Estimated by a model fitted to DFT

At the ML-r²SCAN+rVV10 level, ZrIr3 (110) with a ThIr5 (10-10) overlayer shows a work of separation of 4.42 J/m².
According to ML-r²SCAN+rVV10, P6/mmm TaB2(10-12) on Fm-3m HfN(100) has a work of separation of 4.01 J/m².
According to ML-r²SCAN+rVV10, Fm-3m K2SnCl6(110) on Pnma Sr3SiO(100) has a work of separation of 1.36 J/m².
According to ML-r²SCAN+rVV10, Pm-3m MgAu(110) on F-43m BeSe(110) (remark: this method failed a lab check: work of separation) has a work of separation of 0.54 J/m².
According to ML-r²SCAN+rVV10, Sm2O2Te (103) with a Sr2NI (10-14) overlayer has a work of separation of 0.92 J/m².
At the ML-r²SCAN+rVV10 level, TiB (001) with a TiRu (100) overlayer shows a work of separation of 6.25 J/m².
According to ML-r²SCAN+rVV10, KMgF3 (100) with a Co2AlSi2 (01-11) overlayer (remark: this method failed a lab check: work of separation) has a work of separation of 0.68 J/m².
According to ML-r²SCAN+rVV10, P63/mmc Co(10-11) on Pnnm CrB4(001) has a work of separation of 4.67 J/m².
According to ML-r²SCAN+rVV10, AlNbO4 (20-1) with a PdGe (011) overlayer (remark: this method failed a lab check: work of separation) has a work of separation of 0.49 J/m².
According to ML-r²SCAN+rVV10, Pmmn Cu3Sn(021) on Pm-3m TiRu(111) has a work of separation of 3.73 J/m².
According to ML-r²SCAN+rVV10, Ge (100) with a Pt (111) overlayer (remark: this method failed a lab check: work of separation) has a work of separation of 3.17 J/m².
According to ML-r²SCAN+rVV10, rhombohedral MoS2 (0001) with a LiH (100) overlayer has a work of separation of 0.39 J/m².
According to ML-r²SCAN+rVV10, Mo (100) with a Ti2AlN (10-10) overlayer has a work of separation of 2.64 J/m².
At the ML-r²SCAN+rVV10 level, the YB2 (10−11) (aluminium diboride type)–V (110) interface (remark: this method has passed no lab check, and failed one on pairs that react) shows a work of separation of 3.74 J/m².
At the ML-r²SCAN+rVV10 level, ScB2 (0001) with a fcc Co (111) overlayer shows a work of separation of 5.35 J/m².
According to ML-r²SCAN+rVV10, C2/m NbTe2(20-1) on P63/mmc ZrNi3(10-10) has a work of separation of 1.91 J/m².